ML estimates for known or invented materials (not calculations)

At the ML-r²SCAN+rVV10 level, monolayer ZrS3 on Sb(01-12) shows a W_ad (unrelaxed) of 0.34 J m⁻². According to ML-r²SCAN+rVV10, monolayer ZrSe2 on Ag(111) has a W_ad (unrelaxed) of 0.84 J m⁻². According to ML-r²SCAN+rVV10, 1L-GaS contacted by Pd (110) has a W_ad (unrelaxed) of 1.31 J m⁻². According to ML-r²SCAN+rVV10, monolayer MoTe2 on ZrSiTe has a W_ad (unrelaxed) of 0.29 J m⁻². According to ML-r²SCAN+rVV10, monolayer PdSe2 on TiN(100) has a W_ad (unrelaxed) of 1.42 J m⁻². At the ML-r²SCAN+rVV10 level, 1L-Bi2Te3 contacted by Ca2N shows a W_ad (unrelaxed) of 2.00 J m⁻². According to ML-r²SCAN+rVV10, 1L-PtTe2 contacted by RhTe2 has a W_ad (unrelaxed) of 0.53 J m⁻². According to ML-r²SCAN+rVV10, 1L-WSi2N4 contacted by Zn (0001) has a W_ad (unrelaxed) of 0.38 J m⁻². According to ML-r²SCAN+rVV10, 1L-SnS2 contacted by ZrSiSe has a W_ad (unrelaxed) of 0.23 J m⁻². According to ML-r²SCAN+rVV10, monolayer GaTe on RuO2(110) has a W_ad (unrelaxed) of 0.40 J m⁻². At the ML-r²SCAN+rVV10 level, 1L-MoTe2 contacted by PtTe2 shows a W_ad (unrelaxed) of 0.28 J m⁻². At the ML-r²SCAN+rVV10 level, 1L-WS2 contacted by ZrN (100) shows a W_ad (unrelaxed) of 1.05 J m⁻². According to ML-r²SCAN+rVV10, 1L-Bi2Te3 contacted by NiAl (110) has a W_ad (unrelaxed) of 1.00 J m⁻². According to ML-r²SCAN+rVV10, 1L-SnS contacted by HfN (100) has a W_ad (unrelaxed) of 1.93 J m⁻². At the ML-r²SCAN+rVV10 level, 1L-MoTe2 contacted by In (001) shows a W_ad (unrelaxed) of 0.41 J m⁻². According to ML-r²SCAN+rVV10, 1L-ZrS3 contacted by ZrTe2 has a W_ad (unrelaxed) of 0.27 J m⁻². At the ML-r²SCAN+rVV10 level, 1L-GeS contacted by Pt (111) shows a W_ad (unrelaxed) of 2.30 J m⁻². At the ML-r²SCAN+rVV10 level, 1L-MoTe2 contacted by Pb (100) shows a W_ad (unrelaxed) of 0.38 J m⁻². At the ML-r²SCAN+rVV10 level, monolayer GaTe on Td-MoTe2 shows a W_ad (unrelaxed) of 0.22 J m⁻². According to ML-r²SCAN+rVV10, 1L-InSe contacted by TaC (100) has a W_ad (unrelaxed) of 0.57 J m⁻². According to ML-r²SCAN+rVV10, 1L-GaS contacted by Sc (0001) has a W_ad (unrelaxed) of 5.98 J m⁻². According to ML-r²SCAN+rVV10, 1L-WSe2 contacted by ZrSiTe has a W_ad (unrelaxed) of 0.28 J m⁻². According to ML-r²SCAN+rVV10, 1L-PtSe2 contacted by PtTe has a W_ad (unrelaxed) of 0.35 J m⁻². According to ML-r²SCAN+rVV10, 1L-MoSi2N4 contacted by Ga (010) has a W_ad (unrelaxed) of 0.25 J m⁻². According to ML-r²SCAN+rVV10, 1L-WS2 contacted by WSi2 (110) has a W_ad (unrelaxed) of 0.69 J m⁻². According to ML-r²SCAN+rVV10, monolayer MoSi2N4 on IrTe2 has a W_ad (unrelaxed) of 0.29 J m⁻². According to ML-r²SCAN+rVV10, monolayer ZrS2 on TiSe2 has a W_ad (unrelaxed) of 0.26 J m⁻². At the ML-r²SCAN+rVV10 level, 1L-PbI2 contacted by TiN (100) shows a W_ad (unrelaxed) of 0.40 J m⁻². According to ML-r²SCAN+rVV10, 1L-HfSe2 contacted by VN (100) has a W_ad (unrelaxed) of 0.64 J m⁻². At the ML-r²SCAN+rVV10 level, 1L-PdSe2 contacted by As (01-12) shows a W_ad (unrelaxed) of 0.35 J m⁻². According to ML-r²SCAN+rVV10, 1L-antimonene contacted by Pt (110) has a W_ad (unrelaxed) of 3.27 J m⁻². According to ML-r²SCAN+rVV10, monolayer BiOCl on CoSi2(111) has a W_ad (unrelaxed) of 0.26 J m⁻².